Estimates, from a fitted model

ML-estimated energy gap [eV]:
Sr2NdRuSe6 | 0.75
InAs0.25Sb0.75 | 0.13
Co3Sn1.68In0.32S2 | 0.25
Cs2SCl6 | 2.74
Rb1.73Cs0.27LiNbS4 | 2.98
Cu2NCl | 1.98
Y2CaSnSe6 | 1.36
Ni0.82Mn0.18O | 3.58
Sr3LaNb3S12 | 1.73
ScCuSr0.0025Ca0.0475O2 | 3.95
Cs2Ge(PO3)2 | 5.44
CuGa0.82Cr0.18O2 | 2.75
SnBi2.98Sb1.02Te7 | 0.21
RbCe2Ag3Te5 | 1.07
GaAg5Se4 | 1.02
ZnH8Nd2I2N4O2 | 3.49